ML-DFT-r2SCAN gives Si12Sb8Ir3Rh (space group P21) a strongest infrared line of 328 cm-1. ML-r2SCAN+rVV10 and r2SCAN predicts that KGdZn3Te5 (space group P6_3mc) has a strongest infrared line of 136 cm-1. ML-DFT-r2SCAN predicts that BaHf2Mg3Fe2PdO13 (space group Cm) has a strongest infrared line of 422 cm-1. ML-r2SCAN+rVV10 and r2SCAN predicts that Cs3K3TaVTe8 (space group Pnma) has a strongest infrared line of 247 cm-1. ML-r2SCAN+rVV10 and r2SCAN predicts that Pb3Se2S (space group Pnma) has a strongest infrared line of 62 cm-1. ML-DFT-r2SCAN predicts that PbYCuSe3 (space group Cmcm) has a strongest infrared line of 121 cm-1. ML-DFT-r2SCAN predicts that BaSnSiO5 (space group C2/c) has a strongest infrared line of 856 cm-1. ML-r2SCAN+rVV10 and r2SCAN predicts that Zr2TeS3 (space group P-3m1) has a strongest infrared line of 162 cm-1.